- Ba7Zr [I4/mmm], (101) surface: ML-DFT (r2SCAN) surface energy σ 0.36 J/m2
- BaSb on amorphous SiO2: ML-DFT (r2SCAN) (remark: a learned potential made the glass) work of adhesion W$_{ad}$ for rigid separation 1.31 J/m2
- AlAs0.375P0.375Sb0.25/Cd0.375Mg0.625Se on Zn0.25Cd0.75Se(001): ML-HSE06 + SOC (remark: this method failed a lab check) conduction-band offset (Cd$_{0.375}$Mg$_{0.625}$Se minus AlAs$_{0.375}$P$_{0.375}$Sb$_{0.25}$) -0.06 eV
- Pr$_2$Te$_3$O$_{12}$ [P$\bar{4}$]: ML-hybrid DFT (HSE06) (remark: 4f levels left out) predicted band gap E$_g$ 3.85 eV
- Ag$_7$Po$_6$(100) surface [Pmm2]: ML-DFT (r2SCAN) WF 4.77 eV
- melt-quenched amorphous Ge$_{0.57}$Te$_{0.43}$: ML-r2SCAN+D3 (remark: a learned potential made the glass) per-atom formation energy 0.07 eV/atom
- AgAs(10$\bar{1}$1) surface [P6$_3$/mmc]: ML-DFT (r2SCAN) WF 4.72 eV
- SbScS2 [P21/m], (11-1) surface: ML-r2SCAN+rVV10 WF 4.79 eV
- a-Y$_{0.7}$La$_{0.3}$O$_{1.29}$N$_{0.14}$ gate dielectric on GaN: ML-r2SCAN with hybrid band edges (remark: a learned potential made the glass; this method failed a lab check) conduction-band offset (Y$_{0.7}$La$_{0.3}$O$_{1.29}$N$_{0.14}$ minus GaN) 1.27 eV
- Fm-3m Ag(110) on I-4 ZnIn2Te4(100): ML-r2SCAN+rVV10 with HSE06 band edges (remark: this method failed a lab check) E$_c$ − E$_F$ at the interface 0.84 eV
- melt-quenched amorphous Al$_{0.42}$H$_{0.37}$N$_{0.21}$ (mass density 1.960 g cm⁻³): ML-DFT (r2SCAN) (remark: a learned potential made the glass) low-frequency dielectric constant 7.00
- SiPdB [Fdd2]: ML-DFT (r2SCAN) electron-phonon resistivity at 300 K 47 μΩ·cm
- In$_{0.4375}$Ga$_{0.5625}$As$_{0.1875}$P$_{0.8125}$/AlAs$_{0.5625}$P$_{0.4375}$ heterostructure, coherently strained to (110)-oriented GaAs: ML-HSE06 + SOC (remark: this method failed a lab check) conduction-band offset (AlAs$_{0.5625}$P$_{0.4375}$ minus In$_{0.4375}$Ga$_{0.5625}$As$_{0.1875}$P$_{0.8125}$) -0.11 eV
- In$_{0.875}$Al$_{0.125}$As$_{0.5625}$P$_{0.4375}$/Al$_{0.875}$Ga$_{0.125}$As heterostructure, coherently strained to (001)-oriented GaP$_{0.0625}$Sb$_{0.9375}$: ML-HSE06 + SOC (remark: this method failed a lab check) valence-band offset (In$_{0.875}$Al$_{0.125}$As$_{0.5625}$P$_{0.4375}$ minus Al$_{0.875}$Ga$_{0.125}$As) -0.01 eV
- Ga3W2Se7 [P-6]: ML-DFT (r2SCAN) optical permittivity ε$_{opt}$ 8.9
- Y$_5$Zr$_2$N$_6$F$_2$ [R$\bar{3}$m]: ML-r2SCAN+rVV10 bulk modulus K 161 GPa